Machine-learning estimates, not calculations

formula & symmetry & system & theory & result \\
\hline
Mo & Im-3m & In on Mo moving with a neighbouring V_Mo, bcc & ML-predicted r2SCAN & kinetic barrier to long-range diffusion 1.7 eV \\
SiC & P63mc & K_C bound to a nearest-neighbour C vacancy in charge state -1, 4H & estimated HSE06 & migration barrier 4.45 eV \\
Sc2O3 & Ia-3 & C migration by the vacancy mechanism, bixbyite, on O's site, paired with a vacancy of O, charge +2 & ML-predicted r2SCAN & migration enthalpy 2.01 eV \\
Al2O3 & R-3c & As in interstitial configuration [0], corundum & estimated HSE06 & diffusion barrier 1.57 eV \\
TiC & Fm-3m & W migration by the vacancy mechanism, rock-salt, on Ti's site, paired with a vacancy of Ti & ML-predicted r2SCAN & hopping barrier for long-range diffusion 5.59 eV \\
BN & - & Br on interstitial sites carrying total charge +3, hexagonal & estimated HSE06 & long-range migration barrier 0.72 eV \\
ZnO & P63mc & C migration by the interstitial mechanism, wurtzite, charge -2 & surrogate r2SCAN & diffusion barrier 1.41 eV \\
Rh & Fm-3m & vacancy-mediated Re diffusion, fcc, on Rh's site, paired with a vacancy of Rh & estimated r2SCAN & migration enthalpy 2.01 eV \\
SnO2 & P42/mnm & Pt on interstitial sites in the 0 charge state, rutile & surrogate r2SCAN & diffusion barrier 0.63 eV \\
LaAlO3 & R-3c & +2 state of interstitially diffusing Ge, rhombohedral & surrogate HSE06 & migration energy 1.52 eV \\
YF3 & Pnma & migration of interstitial tungsten, orthorhombic, charge +4 & estimated r2SCAN & migration barrier 2.08 eV \\
NiSi2 & Fm-3m & vacancy-assisted Cl on Si sites (with V_Si), fluorite-type & ML-r2SCAN & diffusion barrier 1.53 eV \\
CaF2 & Fm-3m & interstitially diffusing Te in the +2 charge state, fluorite-type & ML-r2SCAN & activation energy for migration 1.66 eV \\
ZrO2 & - & Al_Zr–V_Zr pair carrying total charge -5, monoclinic & ML-estimated HSE06 & migration enthalpy 2.26 eV \\
InGaAs2 & P-4m2 & H in interstitial configuration with charge -1, ordered zinc-blende & ML-r2SCAN & activation energy for migration 0.79 eV \\
La2O3 & P-3m1 & Sc migration by the interstitial mechanism, hexagonal, charge +1 & estimated HSE06 & hopping barrier for long-range diffusion 1.3 eV \\
ZnS & F-43m & Co in interstitial configuration carrying total charge 0, zinc-blende & ML-estimated HSE06 & activation energy for migration 0.47 eV \\
zinc-blende BAs & - & Ti_B–V_B pair in charge state +2 & ML-r2SCAN & long-range migration barrier 3.98 eV \\
Ge & Fd-3m & P on Ge moving with a neighbouring V_Ge carrying total charge 0, diamond-cubic & surrogate r2SCAN & rate-limiting migration barrier 1.34 eV \\
AlAs & F-43m & Se in interstitial configuration [-2], zinc-blende & surrogate r2SCAN & rate-limiting migration barrier 1.34 eV \\
zinc-blende ZnTe & - & +1 state of Co_i & estimated HSE06 & migration energy 0.49 eV \\
Ir & Fm-3m & diffusing He interstitials, fcc & estimated r2SCAN & migration enthalpy 0.95 eV \\
zinc-blende CdTe & - & W on interstitial sites carrying total charge +2 & surrogate r2SCAN & kinetic barrier to long-range diffusion 1.03 eV \\
GeO2 & - & interstitial H atom in the -1 charge state, rutile & ML-HSE06 & migration barrier 0.68 eV \\
rock-salt TiN & - & He_i & surrogate r2SCAN & rate-limiting migration barrier 0.66 eV \\
HfO2 & - & N_O bound to a nearest-neighbour O vacancy in charge state 0, polar orthorhombic & ML-r2SCAN & activation energy for migration 2.11 eV \\
ZnSe & F-43m & Ti migration by the interstitial mechanism, zinc-blende, charge +3 & surrogate r2SCAN & migration barrier 1.4 eV \\
TiO2 & P42/mnm & Co(i) carrying total charge 0, rutile & surrogate r2SCAN & hopping barrier for long-range diffusion 0.56 eV \\
orthorhombic Si2N2O & - & interstitial Mo atoms with charge +3 & ML-estimated r2SCAN & hopping barrier for long-range diffusion 0.95 eV \\
GaN & P63mc & -3 state of substitutional Zn on the Ga sublattice diffusing with a Ga vacancy, wurtzite & estimated r2SCAN & energy barrier for diffusion (excluding formation) 2.15 eV \\
hcp Ru & - & Al_Ru with a neighbouring V_Ru & ML-r2SCAN & activation energy for migration 2.1 eV \\
LiTaO3 & R3c & Fe interstitial, q = 0, rhombohedral & surrogate r2SCAN & migration barrier 0.82 eV \\